Neural-network predictions:

Fm-3m NbN(100) on R-3m Ba2PCl(10-14)
functional: ML-r2SCAN+rVV10 with HSE06 band edges
remark: this method failed a lab check
n-type barrier height: 0.30 eV

CdTe (space group F-43m), diffusion of interstitial Te, path: the easiest
functional: ML-r2SCAN+rVV10 on a learned potential's paths
activation barrier for hopping: 0.10 eV

Ca2CuSn (space group P4/mmm), (1 1 2) face
functional: ML-RPBE
adsorption energy of atomic hydrogen at the GGA-RPBE level: -0.45 eV

Sr0.5Pb0.5SnO3/KTaO3 heterojunction, pseudomorphic on SrTiO3(001)
functional: an ML model of a dielectric-dependent hybrid+SOC
remark: this method failed a lab check
valence band offset Ev(Sr0.5Pb0.5SnO3) − Ev(KTaO3): 0.86 eV

SrHf5Co4GePPd2 (space group I4mm)
functional: ML-r²SCAN
free-carrier plasma frequency: 2.58 eV

amorphous Fe92Sr8 oxide
functional: ML-r2SCAN with HSE06's shift
remark: a learned potential made the glass; this method failed a lab check
predicted Tauc gap: 3.83 eV

Fe2(PO4)(OH) (space group Pnnm)
functional: ML-r2SCAN+U
remark: without LO-TO splitting
top zone-centre optical mode: 3433 cm^-1

CdHgTe4 (space group I222)
functional: ML-r2SCAN+rVV10
remark: without LO-TO splitting
top zone-centre optical mode: 173 cm^-1

TeO2 (space group Pbca), Sb on Te's site
functional: ML-DD-RSH-CAM
remark: further charges may be stable
transition level ε(-/0) measured from the VBM: 1.59 eV

NdPdBi (space group F-43m)
functional: ML-r2SCAN and r2SCAN+rVV10
high-frequency dielectric constant: 19.5

TiAl(101)/X2 oxyorthosilicate-structured Y2SiO5(001)
functional: ML-r2SCAN+rVV10 with HSE06 band edges
n-type barrier height: 2.40 eV

CsZnBO3 (space group P-1)
functional: ML-r²SCAN
effective mass of electrons: 0.47 m_0